The H$_{i}$ defect in monoclinic ordered Zr$_{0.5}$Ti$_{0.5}$O$_{2}$ (P2/c) was studied in ML-DD-RSH-CAM (remark: further charges may be stable), where its transition level above valence band (+1/0) equals 4.4 eV.

Within ML-DFT-r2SCAN, a solid solution of oxygen in platinum at a temperature of 550 K is found to have a free energy of segregation to grain boundaries of -0.5 eV.

orthorhombic GePSe (Pnna) was studied in ML-r²SCAN and r²SCAN+rVV10, where its static dielectric constant equals 10.

The v$_{O}^{0}$ defect in vlasovite (Na$_{2}$ZrSi$_{4}$O$_{11}$) (C2/c) (O-rich limit) was studied in ML-r²SCAN+U, where its formation energy equals 5.9 eV.

Within ML-r²SCAN+U, monoclinic K$_{3}$CdFe$_{2}$(PO$_{4}$)$_{3}$ (C2/c) is found to have a shear modulus of 34 GPa.

Within ML-BEEF-vdW, on RPBE's structures, a (2 2 -1) slab of monoclinic Ag$_{8}$Au$_{3}$ (C2/m) is found to have an adsorption energy of N by BEEF-vdW of 2.3 eV.

A (10-11) slab of hexagonal Sc$_{3}$Co$_{7}$B$_{2}$ (P6$_{3}$/mmc) was studied in ML-DFT-r2SCAN, where its surface energy equals 2.3 J/m2.

cubic La$_{3}$ScO$_{6}$ (I2$_{1}$3) (temperature: 300) was studied in ML-DFT-r2SCAN, where its mean lattice thermal conductivity with one isotope of each element at 300 K by the Boltzmann equation in r2SCAN equals 3.1 W/(m K).